ML estimates for real and hypothetical materials (not calculations):

At the ML-r2SCAN meta-GGA level, a neutral vacant W site (Va(W)) in HfScW2 in I41/amd (W-rich) shows a ΔEf of 2.2 eV. According to ML-r2SCAN meta-GGA, a neutral vacant O site (Va(O)) in Mg2O15W7 in P21/m (O-rich) has a ΔEf of 5.0 eV. According to ML-r2SCAN meta-GGA, a neutral vacant Ca site (Va(Ca)) in CaO6P2 in P-31m (Ca-rich) has a ΔEf of 12.8 eV. According to ML-r2SCAN meta-GGA, a neutral vacant Ta site (Va(Ta)) in Ge8Ta3U4V3 in P3m1 (Ta-rich) has a ΔEf of 2.2 eV. According to ML-r2SCAN meta-GGA, a neutral vacant Ba site (Va(Ba)) in BaInPd2Si in C2/m (Ba-rich) has a ΔEf of 3.3 eV. According to ML-r2SCAN meta-GGA, a neutral vacant S site (Va(S)) in AgCdInS3 in I-42d (S-rich) has a ΔEf of 2.2 eV. At the ML-r2SCAN meta-GGA level, a neutral In vacancy in NiCdIn4 in I4/mcm (In-rich) shows a ΔEf of 0.6 eV. According to ML-r2SCAN meta-GGA, a neutral vacant Al site (Va(Al)) in AlGa3In2P6 in R3m (Al-rich) has a ΔEf of 5.0 eV. At the ML-r2SCAN meta-GGA level, a neutral vacant In site (Va(In)) in As3In5Se3 in Pmm2 (In-rich) shows a ΔEf of 3.0 eV. At the ML-r2SCAN+rVV10 level, a neutral vacant Cd site (Va(Cd)) in AlCd2Mg5Se8Tl in P21/m (Cd-rich) shows a ΔEf of 0.3 eV. According to ML-HSE06+D3, a neutral vacant Se site (Va(Se)) in AsBiSe3 in Pnma (Se-rich) has a ΔEf of 1.4 eV. According to ML-r2SCAN meta-GGA, a neutral vacant Mg site (Va(Mg)) in MgSiSr in P4/nmm (Mg-rich) has a ΔEf of 1.9 eV. At the ML-r2SCAN meta-GGA level, a neutral vacant S site (Va(S)) in S2Sc3 in R-3m (S-rich) shows a ΔEf of 4.8 eV. According to ML-r2SCAN meta-GGA, a neutral vacant O site (Va(O)) in HfO3Ti2 in P-62m (O-rich) has a ΔEf of 6.0 eV. At the ML-r2SCAN meta-GGA level, a neutral P vacancy in Fe3NiP2 in Amm2 (P-rich) shows a ΔEf of 2.1 eV. According to ML-r2SCAN meta-GGA, a neutral vacant Si site (Va(Si)) in Ba3Si4 in P4332 (Si-rich) has a ΔEf of 1.2 eV.